At the ML-r2SCAN+rVV10 level, Mo3Si (100) [Pm-3n] on an AlN (10-10) [P63mc] substrate, fit 2 (remark: this method failed a lab check) shows an interface separation energy of 2.8 J/m^2.
At the ML-r2SCAN+rVV10 level, Cd14GeS16 in Cm, no. 8 (remark: without LO-TO splitting) shows an ω_max(Γ) of 354 cm-1.
At the ML-HSE06 hybrid DFT level, GaSc in I41/amd, no. 141 shows a predicted electronic band gap of 0.0 eV.
At the ML-r2SCAN+rVV10 level, a (001)-oriented surface of CaLu2S6Zr in C2/c, no. 15 shows an IP of 5.5 eV.
At the ML-r2SCAN and r2SCAN+rVV10 level, AlGeSe in P2/m, no. 10 shows a high-frequency dielectric constant of 7.6.
At the ML model of a dielectric-dependent hybrid + SOC level, a β-Al0.5In0.25Ga1.25O3/β-AlGaO3 heterostructure, (−201) orientation, at the in-plane lattice constant of β-AlIn0.25Ga0.75O3 (remark: this method failed a lab check) shows a ΔE_v (first layer relative to the second layer) of 0.4 eV.
According to ML-r2SCAN+rVV10, melt-quenched amorphous Ge24Se4S72 (remark: a learned potential made the glass) has a volumetric mass density of 2.6 g/cm^3.
According to ML-r2SCAN meta-GGA, a (11-21)-oriented surface of Al7Ca2 in P-3m1, no. 164 has a work function Φ of 3.7 eV.
According to ML-r2SCAN meta-GGA, InMg6NaO8 in Fm-3m, no. 225 has a bulk modulus B_0 of 150 GPa.
At the ML-r2SCAN meta-GGA level, a (310)-oriented surface of In3KO5 in P4/mbm, no. 127 shows a surface energy σ of 1.0 J/m^2.
At the ML-r2SCAN meta-GGA level, a (001)-oriented surface of Ba2O5Y2 in Cmce, no. 64 shows a surface energy σ of 0.9 J/m^2.
According to ML-r2SCAN meta-GGA, amorphous Hf83Si10P7 (remark: a learned potential made the glass) has a formation energy relative to the pure elements of -0.3 eV/atom.
At the ML-r2SCAN with HSE06 band edges level, a WN/GaAs (110) stack (remark: this method failed a lab check) shows an n-SBH of 0.5 eV.
At the ML-r2SCAN+rVV10 level, the (10-1) surface of Sb2SeS2 in P-1 (from the bulk band edges) shows an IP of 5.4 eV.
At the ML-r2SCAN+rVV10 level, melt-quenched amorphous La0.56Y0.44O0.913N0.391 (remark: a learned potential made the glass) shows a formation energy relative to the pure elements of -3.0 eV/atom.
At the ML-r2SCAN with HSE06 band edges level, an O vacancy in AgAuCuLu3O9Sr2 in C2/m, no. 12 (growth conditions giving the lowest defect formation energy) (remark: further charges may be stable) shows a formation energy ΔE_f with the Fermi level at the center of the bandgap of 2.8 eV.